Bi25FeTe39 (P1)
functional: ML-r2SCAN+U
estimated bandgap: 0.5 eV

BeSe (P42/mnm)
functional: ML-r2SCAN
estimated bandgap: 3.4 eV

hexagonal Zn6La2Ge3 (P-62m)
functional: ML-PBEsol
estimated bandgap: 0.0 eV

Ta3V2 (Fm-3m)
functional: ML-PBEsol
estimated bandgap: 0.0 eV

Ni14ZnAl (Amm2)
functional: ML-r2SCAN
estimated bandgap: 0.0 eV

Y12U12Co9Ni3Sn4 (P1)
functional: ML-r2SCAN
estimated bandgap: 0.0 eV

Sc6O (Pnma)
functional: ML-r2SCAN
estimated bandgap: 0.0 eV

monoclinic AlZnCsF6 (Cc)
functional: ML-r2SCAN
estimated bandgap: 6.0 eV

monoclinic C12F14N4Se4Zn (C2/c)
functional: ML-r2SCAN+rVV10
estimated bandgap: 1.5 eV

tetragonal ZnNiZr4 (P4/mcc)
functional: ML-r2SCAN
estimated bandgap: 0.0 eV

triclinic Li4Cr3Mg2Si3O24 (P1)
functional: ML-r2SCAN
estimated bandgap: 1.7 eV

Si3Ge5 (P63/mmc)
functional: ML-r2SCAN
estimated bandgap: 0.5 eV

Ba8RhPt2Hg (P2/m)
functional: ML-r2SCAN
estimated bandgap: 0.0 eV

Ca2TiReO6 (P21/c)
functional: ML-r2SCAN
estimated bandgap: 0.5 eV

NbVTe2Cl6O2F8 (Cm)
functional: ML-r2SCAN+rVV10
estimated bandgap: 3.0 eV

Sr3Y2Sc2Ta4Sn2C9 (Pm)
functional: ML-r2SCAN
estimated bandgap: 0.0 eV

Cs4Ba3CaP16Ru16 (P1)
functional: ML-r2SCAN
estimated bandgap: 0.0 eV

orthorhombic ZnBa2CaO4 (Imma)
functional: ML-r2SCAN
estimated bandgap: 2.4 eV

monoclinic PtAl6SrSe4S8 (P21/c)
functional: ML-r2SCAN+rVV10
estimated bandgap: 1.6 eV

Mg3Ga8 (C2/m)
functional: ML-r2SCAN
estimated bandgap: 0.0 eV

SiRuCu (C2/m)
functional: ML-r2SCAN
estimated bandgap: 0.0 eV

tetragonal AuCs2F4 (P4/mmm)
functional: ML-r2SCAN
estimated bandgap: 1.3 eV

tetragonal Hg2Zn5SrTe6S2 (P42/m)
functional: ML-r2SCAN+rVV10
estimated bandgap: 1.3 eV

orthorhombic IrAl3Mg11 (P21212)
functional: ML-r2SCAN
estimated bandgap: 0.0 eV

KLa2CdSi4As (P-1)
functional: ML-r2SCAN
estimated bandgap: 0.0 eV

hexagonal Pt2NiMg (P-62m)
functional: ML-r2SCAN
estimated bandgap: 0.0 eV

orthorhombic MoHfO5 (Pbcn)
functional: ML-r2SCAN+rVV10
estimated bandgap: 3.1 eV

tetragonal V5Zr2Mg2Ca4O11 (P4/m)
functional: ML-r2SCAN
estimated bandgap: 0.0 eV

Ni2SiO4 (Fd-3m)
functional: ML-r2SCAN+U
estimated bandgap: 3.8 eV

V3Zn4 (P2/m)
functional: ML-r2SCAN
estimated bandgap: 0.0 eV

orthorhombic Fe2VO8Ta (Pmmn)
functional: ML-r2SCAN+U
estimated bandgap: 2.3 eV

CuNdHF4 (Cc)
functional: ML-r2SCAN+U
remark: 4f levels left out
estimated bandgap: 2.6 eV